Machine-learning estimates, not calculations

When Fm-3m YSb(100) on Fd-3m LuIr2(111) is calculated with surrogate r²SCAN+rVV10, the work of separation is 2.62 J/m².